Read every value below as a machine-learned estimate of what the stated method would give, not as a calculation or measurement. Some random noise has been added.

We report the ML-predicted HSE06 hybrid DFT interstitial-to-cluster binding energy for elemental silicon-I containing an extra Cl atom between lattice sites attached to a vacancy whose nearest neighbours include two Bi (remark: all defects neutral) as about 3.3 eV.
For reference, the ML-predicted r2SCAN meta-GGA segregation energy per atom (most stable interface position minus a position inside the semiconductor) for Mo₃Ge on silicon (110) with the Te_Si substitutional defect at the interface (remark: an idealized interface) is -2.12 eV.
The interfacial segregation energy (energy at the preferred interface site, taking the semiconductor interior as zero) that ML-predicted r2SCAN meta-GGA assigns to a single F interstitial at the interface of germanium (110) with an overlayer of tantalum digermanide (remark: an idealized interface) is -0.7 eV.
The interstitial binding energy (relative to the existing neutral cluster and a distant neutral interstitial, positive if bound) that ML-predicted HSE06 hybrid DFT assigns to diamond-cubic Ge (Fd-3m) containing one Fe atom in an interstitial position attached to a single Ga2V defect is 3.1 eV.
We report the ML-predicted r2SCAN meta-GGA film-substrate work of separation (including relaxation, with the impurity remaining on the surface where it is more stable) for rhenium (0001) on magnesium tungstate (-111) with 0.79 ML of B between them (remark: not checked against measurements) as 1.1 J/m2.
